These calculated values have been blurred a little, so none is exact

| Crystal | Space group | Case | Theory | Ε(0/-1) above the valence band maximum [eV] |
|---|---|---|---|---|
| wurtzite GaN | P63mc | P occupying one N site and the C-on-N substitution on neighbouring sites | approximate HSE06 | 1.31 |